# Learned estimates of DFT results for real and hypothetical materials

| crystal | theory | remark | n-SBH [eV] |
|---|---|---|---|
| monolayer Bi2Te3 on Ir(110) | ML-r2SCAN+rVV10 with HSE06 band edges | this method failed a lab check | -0.52 |
| VTe₂/single-layer MoSi₂N₄ junction | ML-r2SCAN+rVV10 with HSE06 band edges | this method failed a lab check | 1.12 |